Surrogate-model predictions

Calculations on Ba occupying one Hf site and the N_i defect side by side in m-HfO2 with surrogate HSE06 (remark: shallow levels aren't counted) yield a transition level above valence band (+1/0) of 1.65 eV.
With ML-predicted HSE06, we obtain for Ca in place of one In atom next to a Li_i interstitial in bixbyite In2O3 (remark: shallow levels aren't counted) a (+1/0) level measured from the valence band maximum of 0.32 eV.
With surrogate HSE06, we obtain for B on the C sublattice paired with a single F interstitial at nearest-neighbour distance in 4H-SiC (P63mc) (remark: shallow levels aren't counted) a location of ε(0/-2) above the valence band edge of 2.07 eV.
With ML-HSE06, we obtain for a single Ca atom replacing W paired with the Cd_W substitutional defect at nearest-neighbour distance in bulk 2H-WS2 (remark: shallow levels aren't counted) a 0/-1 thermodynamic level (from VBM) of 0.47 eV.
Calculations on the B_In-K_i pair in InGaZnO4 (P2/m) (an ordered alloy) with ML-HSE06 (remark: shallow levels aren't counted) yield a transition level above valence band (+2/+1) of 0.15 eV.
Calculations on the Cu_i defect next to one S atom in an interstitial position in 2H-MoS2 with estimated HSE06 (remark: shallow levels aren't counted) yield a +1/-1 level, VBM-referenced of 0.89 eV.
Calculations on a complex of substitutional beryllium on the germanium sublattice and a Nb_Ge substitution in hexagonal GeO2 with ML-estimated HSE06 (remark: shallow levels aren't counted) yield a +1/0 level, VBM-referenced of 1.68 eV.
With ML-predicted HSE06, we obtain for the Fe_Al-V_N pair in wurtzite AlN (P63mc) (remark: shallow levels aren't counted) a thermodynamic charge transition level (0/-1) from the valence band of 4.22 eV.
Calculations on a Be atom at an interstitial site paired with a N interstitial in α-quartz SiO2 with ML-predicted HSE06 (remark: shallow levels aren't counted) yield a ε(+1/-1) − E_V of 6.62 eV.
Calculations on a single Be atom replacing Si in the first coordination shell of Mg on the Si sublattice in HfSiO4 (I41/amd) with estimated HSE06 (remark: shallow levels aren't counted) yield a ε(+1/0) referenced to the valence band edge of 0.61 eV.
With ML-estimated HSE06, we obtain for the B_Ga-Cd_Ga complex in monoclinic Ga2O3 (remark: shallow levels aren't counted) a transition level above valence band (+2/+1) of 0.25 eV.
Calculations on C on O's site next to Ge on Be's site in wurtzite BeO (P63mc) with estimated HSE06 (remark: shallow levels aren't counted) yield a +5/+4 level, VBM-referenced of 0.26 eV.
With estimated HSE06, we obtain for Sc on Al's site next to a vacancy of O in rhombohedral LaAlO3 (remark: shallow levels aren't counted) a location of ε(+1/0) above the valence band edge of 3.89 eV.
With surrogate HSE06, we obtain for the Sb_Sn substitutional defect paired with the Be_Sn substitutional defect at nearest-neighbour distance in rutile SnO2 (remark: shallow levels aren't counted) a (0/-1) level measured from the valence band maximum of 1.09 eV.
Calculations on a nearest-neighbor pair of interstitial Co and Fe at a B site in bulk hexagonal BN with estimated HSE06 (remark: shallow levels aren't counted) yield a ε(+1/0) − E_V of 2.67 eV.
Calculations on N on O's site next to interstitial Fe in cuprite Cu2O with estimated HSE06 (remark: shallow levels aren't counted) yield a ε(+1/0) above the valence band maximum of 1.15 eV.